ML estimates.

As₄₃Te₃₁Se₂₆ glass was studied in ML-r2SCAN+rVV10 (remark: a learned potential made the glass), where its energy of formation equals 0.1 eV/atom.
Ga₂O₃-In₂O₃-SnO₂ glass (35.2 mol% In₂O₃ and 14.8 mol% SnO₂, balance Ga₂O₃) was studied in ML-r2SCAN+rVV10 (remark: a learned potential made the glass), where its mass density equals 6.1 g/cm^3.